Machine-learning estimates, not calculations

Hf3AlN(010)/Sm(0001) junction | ML-predicted r²SCAN+rVV10 | work of separation (WoS): 2.9 J/m²